Surrogate-model predictions

[ML-HSE06] wurtzite BeO (P63mc), 1NN complex of substitutional Si on the Be site with the Si_O substitutional defect: binding energy of the 0 complex = 4.85 eV
[ML-HSE06] beta-trisilicon tetranitride (P63/m), interstitial vanadium atom adjacent to a Mg substitutional on Si: pair binding energy (energy cost of separating the pair) for Mg_Si[2-] + vanadium_i[1+] -> (Mg_Si–vanadium_i)[1-] = 1.85 eV
[surrogate HSE06] α-SnO (P4/nmm), one As atom in place of a host Sn atom and Cl occupying one O site on neighbouring sites: pair binding energy (As_Sn(+1) + Cl_O(+1) → As_Sn–Cl_O(+2)) = -0.13 eV
[ML-estimated HSE06] crystalline InGaZnO4, with Ga and Zn ordered in rows, extra, interstitial H atom beside Zr at an In site: binding energy when E_F lies at the conduction band's bottom = -0.15 eV
[ML-predicted HSE06] wurtzite AlN, complex of a Mn_Al substitution and a Sn_Al substitution: fixed-charge binding energy (q = -2) = -0.21 eV
[surrogate HSE06] α-Ge, Y occupying one Ge site adjacent to an empty Ge lattice site: binding energy with pair and constituents neutral = 2.03 eV
[ML-estimated HSE06] monoclinic HfO2, Na_Hf-V_Hf pair: binding energy with the Fermi level at the conduction band's bottom = -1.63 eV
[surrogate HSE06] 3C-SiC, Ni_i defect adjacent to one C atom in place of a host Si atom: equilibrium binding energy at the conduction band's bottom = 0.91 eV